Estimated by a model fitted to DFT

Cu(100) [Fm-3m] on FeNi(001) [P4/mmm] by estimated r²SCAN+rVV10 -> work of separation (WoS) 4 J/m^2
GaN(10-10) [P6_3mc] on Sr3P2O8(0001) [R-3m] by estimated r²SCAN+rVV10 -> work of separation (WoS) 0.87 J/m^2
P-6m2 ZrTe(11-20) on P-3m1 Mg3Sb2(0001) by estimated r²SCAN+rVV10 (remark: this method failed a lab check: work of separation) -> work of separation (WoS) 0.99 J/m^2
NiSi(001) [Pnma] on MnBi(10-10) [P6_3/mmc] by estimated r²SCAN+rVV10 -> work of separation (WoS) 1.73 J/m^2
PdAs2(100) [Pa-3] on YGe3(010) [Cmcm] by estimated r²SCAN+rVV10 -> work of separation (WoS) 2.3 J/m^2
Au(111) [Fm-3m] on BaSe(100) [Fm-3m] by estimated r²SCAN+rVV10 (remark: this method failed a lab check: work of separation) -> work of separation (WoS) 0.82 J/m^2
TaAs(103) [I4_1md] on AgBr(100) [Fm-3m] by estimated r²SCAN+rVV10 (remark: this method failed a lab check: work of separation) -> work of separation (WoS) 0.75 J/m^2
W(110) [Im-3m] on ScAlN2(110) [Pmc2_1] [wurtzite (10-10)] by estimated r²SCAN+rVV10 (remark: this method failed a lab check: work of separation) -> work of separation (WoS) 2.59 J/m^2
CaGa2As2(11-20) [R-3m] on BiSe2(10-1) [C2/m] by estimated r²SCAN+rVV10 -> work of separation (WoS) 1.03 J/m^2
Pr(0001) [P6_3/mmc] on RbTbSe2(11-20) [R-3m] by estimated r²SCAN+rVV10 (remark: this method failed a lab check: work of separation) -> work of separation (WoS) 1.23 J/m^2
YPd3(100) [Pm-3m] on MoSi2(001) [I4/mmm] by estimated r²SCAN+rVV10 -> work of separation (WoS) 4.09 J/m^2
Hf2Si(001) [I4/mcm] on Mn2Au(103) [I4/mmm] by estimated r²SCAN+rVV10 -> work of separation (WoS) 3.31 J/m^2
TiSe(10-10) [P6_3/mmc] on ZrPtGe(001) [Pnma] by estimated r²SCAN+rVV10 -> work of separation (WoS) 1.65 J/m^2
Ag(111) on MgCO3(10−14) (calcite structure) by estimated r²SCAN+rVV10 (remark: this method failed a lab check: a work of adhesion's change between two substrates) -> interfacial cleavage energy 0.47 J/m^2
Ti(10-11) [P6_3/mmc] on CsS(011) [Immm] by estimated r²SCAN+rVV10 (remark: this method failed a lab check: work of separation) -> work of separation (WoS) 2.06 J/m^2
CoAl(110) [Pm-3m] on In2O3(110) [Ia-3] by estimated r²SCAN+rVV10 (remark: this method failed a lab check: work of separation) -> work of separation (WoS) 2.25 J/m^2
MgCN2(01-12) [R-3m] on BiVO4(11-1) [C2/c] by estimated r²SCAN+rVV10 -> work of separation (WoS) 0.49 J/m^2
Zr3Si(100) [P4_2/n] on MoN(10-10) [P6_3mc] by estimated r²SCAN+rVV10 -> work of separation (WoS) 3.91 J/m^2
Pm-3n Mo3Ga(110) on Fm-3m RbBr(100) by estimated r²SCAN+rVV10 (remark: this method failed a lab check: work of separation) -> work of separation (WoS) 0.67 J/m^2
Mg(10-10) [P6_3/mmc] on TaIr3(111) [Pm-3m] by estimated r²SCAN+rVV10 -> work of separation (WoS) 3.09 J/m^2
Zr5Al3C(10-10) [P6_3/mcm] on InP(110) [F-43m] by estimated r²SCAN+rVV10 (remark: this method failed a lab check: work of separation) -> work of separation (WoS) 2.26 J/m^2
Mo2N(101) [I4_1/amd] on Pt(100) [Fm-3m] by estimated r²SCAN+rVV10 -> work of separation (WoS) 5.4 J/m^2
CdP2(010) [Pna2_1] on ZrS3(001) [P2_1/m] by estimated r²SCAN+rVV10 -> work of separation (WoS) 0.34 J/m^2
F-43m GaP(110) on Pa-3 MgSe2(110) by estimated r²SCAN+rVV10 -> work of separation (WoS) 0.92 J/m^2
Fm-3m Ir(100) on P213 PtAl(110) by estimated r²SCAN+rVV10 -> work of separation (WoS) 4.48 J/m^2
Zr2Si(101) [I4/mcm] on CdZnTe2(112) [P-4m2] [zincblende (110)] by estimated r²SCAN+rVV10 (remark: this method failed a lab check: work of separation) -> work of separation (WoS) 1.76 J/m^2
Ti2AlC(0001) [P6_3/mmc] on Be2C(111) [Fm-3m] by estimated r²SCAN+rVV10 (remark: this method failed a lab check: work of separation) -> work of separation (WoS) 3.92 J/m^2
FeAl6(100) [Cmcm] on ScNiBi(110) [F-43m] by estimated r²SCAN+rVV10 (remark: this method failed a lab check: work of separation) -> work of separation (WoS) 2.23 J/m^2
V2B3(111) [Cmcm] on Cs2O(0001) [R-3m] by estimated r²SCAN+rVV10 (remark: this method failed a lab check: work of separation) -> work of separation (WoS) 0.6 J/m^2
ZnSnP2(110) [I-42d] on LaOF(100) [P4/nmm] by estimated r²SCAN+rVV10 -> work of separation (WoS) 1.35 J/m^2
Im-3m Cs(110) on Pm-3m TiRe(110) by estimated r²SCAN+rVV10 -> work of separation (WoS) 1.01 J/m^2
Sc(0001)/Ti-terminated Ti3SiC2(0001) (312 MAX type) interface by estimated r²SCAN+rVV10 (remark: this method has passed no lab check, and failed one on pairs that react) -> interfacial cleavage energy 3.12 J/m^2